Every entry in this file is a machine-learned estimate of what the listed functional would return, not a calculated or measured result. Some random noise has been added.

With the estimated HSE06 functional, the total binding energy (neutral cluster relative to all its separate neutral parts, positive if bound) for the vacancy-dopant cluster AsInV in silicon works out to 3.97 eV.
Within the estimated HSE06 approximation, the pair binding energy (energy of the isolated neutral defects minus that of the neutral pair) for the nearest-neighbour pair of the Fe-on-Si substitution and one Sb atom in place of a host Si atom in SiGe, ordered as zinc blende (the real alloy is random) takes the value about 1.0 eV.
Property: overall binding energy; system: the dopant-decorated vacancy BiS3V in Si (Fd-3m) (remark: all defects neutral); estimated HSE06 value: 10.4 eV.
With estimated HSE06, the incremental interstitial binding energy for one Ag atom in an interstitial position held at a vacancy with three Sn on neighbouring lattice sites in silicon (remark: all defects neutral) is about 2.2 eV.
The estimated HSE06 binding energy for an interstitial Co atom with Sn occupying one Ge site as its nearest neighbour in SiGe (remark: all defects neutral) is 0.1 eV.
With estimated HSE06, the neutral-interstitial binding energy for Na at an interstitial site trapped by a monovacancy with three Ga substituted in its first shell in silicon is 2.4 eV.
The estimated HSE06 prediction for the trapping energy (energy released when the neutral cluster binds one more neutral interstitial) of an interstitial Na atom bound to a dopant-vacancy complex of composition As3V in Ge is 1.5 eV.
For an extra Mn atom between lattice sites attached to the SnV complex in Ge (Fd-3m), we find the estimated HSE06 incremental binding energy (separate cluster and interstitial minus the combined complex, all neutral) to be 3.2 eV.
